Rough figures, taken from calculations and perturbed at random

Task: estimate the approximate hybrid DFT (HSE06) result for the gallium-oxygen pair ($\mathrm{Ga_{Al}}$–$\mathrm{O_{N}}$) in wurtzite AlN.
Answer: (1-/1+) charge transition level below the CBM 1.27 eV

Task: estimate the approximate DFT (r2SCAN) result for fluorine hopping between interstitial positions in zinc-blende GaAs (q = -1).
Answer: migration barrier in all three dimensions 1.3 eV

Q: What does approximate hybrid DFT (HSE06) give for Al on Zr's site next to Ge on Zr's site in monoclinic ZrO2 [P21/c]?
A: The pair binding energy (($\mathrm{Al_{Zr}}$-$\mathrm{Ge_{Zr}}$)$^{0}$ formed from $\mathrm{Al_{Zr}}^{0}$ + $\mathrm{Ge_{Zr}}^{0}$, > 0 is attractive) is 0.04 eV.

Task: estimate the approximate hybrid DFT (HSE06) result for the magnesium-zinc pair ($\mathrm{Mg_{Ga}}$–$\mathrm{Zn_{Ga}}$) in wurtzite GaN [P6$_3$mc, hexagonal].
Answer: (2-/1-) charge transition level above the VBM 0.62 eV

Task: estimate the approximate hybrid DFT (HSE06) result for Ga on Ge's site next to Sb on Ge's site in diamond-cubic Ge [Fd-3m].
Answer: pair binding energy (neutral defects, > 0 is attractive) 0.83 eV

Task: estimate the approximate hybrid DFT (HSE06) result for Y on Hf's site next to interstitial Cu in monoclinic HfO2 [P21/c].
Answer: pair binding energy (neutral defects, > 0 is attractive) 5.37 eV

Q: What does approximate hybrid DFT (HSE06) give for the chlorine-sodium pair ($\mathrm{Cl_{O}}$–$\mathrm{Na_{Cu}}$) in cuprite (Cu$_2$O) (remark: Cl_O–Na_Cu(-1) has rearranged away from the named sites)?
A: The (1-/1+) charge transition level above the VBM is 1.68 eV.

Task: estimate the approximate hybrid DFT (HSE06) result for the vacancy-fluorine pair ($\mathrm{V_{Si}}$–$\mathrm{F_{i}}$) in 4H-SiC (remark: v_Si–F_i can rearrange into a lower defect).
Answer: (2-/1-) charge transition level above the VBM 3.01 eV

Task: estimate the approximate hybrid DFT (HSE06) result for the magnesium-hydrogen pair ($\mathrm{Mg_{Si}}$–$\mathrm{H_{i}}$) in quartz (SiO$_2$) [P3$_2$21, trigonal] (remark: the host may rearrange around Mg_Si(0)).
Answer: pair binding energy (neutral defects, > 0 is attractive) 5.84 eV

Task: estimate the approximate hybrid DFT (HSE06) result for nitrogen hopping between interstitial positions in tetragonal TiSrO$_3$ (q = -1).
Answer: migration barrier in all three dimensions 2.04 eV

Q: What does approximate hybrid DFT (HSE06) give for the aluminum-vacancy pair ($\mathrm{Al_{Ti}}$–$\mathrm{V_{O}}$) in rutile (TiO$_2$) (remark: sensitive to the host's soft mode)?
A: The (1+/2+) charge transition level above the VBM is 0.69 eV.

Q: What does approximate hybrid DFT (HSE06) give for the nitrogen-vacancy pair ($\mathrm{N_{O}}$–$\mathrm{V_{In}}$) in monoclinic ZnGaInO$_4$ [P2/m, monoclinic] (compositionally ordered alloy) (remark: the host may rearrange around v_In(0))?
A: The pair binding energy (neutral defects, > 0 is attractive) is 2.9 eV.